Estimates for ideal, clean interfaces

With ML-r2SCAN+rVV10, we obtain for VIr3(110) [Pm-3m]/TiC(100) [Fm-3m] a work of separation W_sep of 3.62 J m⁻².
With ML-r2SCAN+rVV10, we obtain for Ag2F(01-11) [P-3m1]/ScS(100) [Fm-3m] a work of separation W_sep of 1.75 J m⁻².
Calculations on AuSn(0001) [P63/mmc]/Si(100) [Fd-3m] with ML-r2SCAN+rVV10 (remark: this method failed a lab check: work of separation) yield a work of separation W_sep of 2.31 J m⁻².
Calculations on AlInAs2(100) [P-4m2] [zincblende (110)]/CsAu(110) [Pm-3m] with ML-r2SCAN+rVV10 yield a work of separation W_sep of 0.75 J m⁻².
With ML-r2SCAN+rVV10, we obtain for Pm-3m FeCo(110) on Pbcm CaNb2O4(011) (remark: this method failed a lab check: work of separation) a work of separation W_sep of 1.91 J m⁻².
Calculations on NiSb2(101) [Pnnm]/FeSn(0001) [P6/mmm] with ML-r2SCAN+rVV10 yield a work of separation W_sep of 1.99 J m⁻².
With ML-r2SCAN+rVV10, we obtain for BeSe(110) [F-43m]/CaWO4(001) [I41/a] a work of separation W_sep of 0.6 J m⁻².
With ML-r2SCAN+rVV10, we obtain for Pt(110) [Fm-3m]/Cs(110) [Im-3m] a work of separation W_sep of 1.54 J m⁻².
With ML-r2SCAN+rVV10, we obtain for Na(110) deposited on rock salt-type TaN(110) (remark: this method has passed no lab check, and failed one on pairs that react) a work of separation W_sep of 1.78 J m⁻².
Calculations on Pm-3m Ba3SnO(100) on P63/mmc Ta3AlC2(0001) with ML-r2SCAN+rVV10 yield a work of separation W_sep of 2.06 J m⁻².
With ML-r2SCAN+rVV10, we obtain for NbB2(10-11) [P6/mmm]/Ti(0001) [P63/mmc] a work of separation W_sep of 4.38 J m⁻².
Calculations on YB2(11-20) [P6/mmm]/ScF3(110) [Pm-3m] with ML-r2SCAN+rVV10 (remark: this method failed a lab check: work of separation) yield a work of separation W_sep of 1.73 J m⁻².
With ML-r2SCAN+rVV10, we obtain for Sc2C(01-11) [P-3m1]/RbHoS2(10-11) [R-3m] (remark: this method failed a lab check: work of separation) a work of separation W_sep of 1.21 J m⁻².
With ML-r2SCAN+rVV10, we obtain for BaAg5(10-10) [P6/mmm]/NbO(100) [Pm-3m] a work of separation W_sep of 2.13 J m⁻².
With ML-r2SCAN+rVV10, we obtain for Rb2Se3(110) [Cmc21]/Ca4As2O(101) [I4/mmm] a work of separation W_sep of 0.76 J m⁻².
Calculations on Pm-3n V3Sn(111) on P63/mmc NbSe2(0001) with ML-r2SCAN+rVV10 yield a work of separation W_sep of 2.29 J m⁻².
With ML-r2SCAN+rVV10, we obtain for P63/mmc Cr2AlC(10-10) on P-6m2 GaSe(0001) (remark: this method failed a lab check: work of separation) a work of separation W_sep of 0.48 J m⁻².
Calculations on IrO2(100) [P42/mnm]/CsBr(110) [Pm-3m] with ML-r2SCAN+rVV10 (remark: this method failed a lab check: work of separation) yield a work of separation W_sep of 0.82 J m⁻².
With ML-r2SCAN+rVV10, we obtain for NbSe2(0001) [P63/mmc]/NbIr(101) [P4/mmm] a work of separation W_sep of 2.16 J m⁻².
With ML-r2SCAN+rVV10, we obtain for Fm-3m YP(100) on P63/mmc Pt2Si3(0001) a work of separation W_sep of 1.8 J m⁻².
With ML-r2SCAN+rVV10, we obtain for LaMg(111) [Pm-3m]/Pt2Ge(11-21) [P-62m] a work of separation W_sep of 3.46 J m⁻².
With ML-r2SCAN+rVV10, we obtain for PdGa(100) [P213]/MgAg(110) [Pm-3m] a work of separation W_sep of 2.32 J m⁻².
Calculations on Ta(110) deposited on ReB2(10−10) with ML-r2SCAN+rVV10 (remark: this method has passed no lab check, and failed one on pairs that react) yield a work of separation W_sep of 5.98 J m⁻².
With ML-r2SCAN+rVV10, we obtain for LaNbO4(010) [C2/c]/ZnF2(100) [P42/mnm] a work of separation W_sep of 0.82 J m⁻².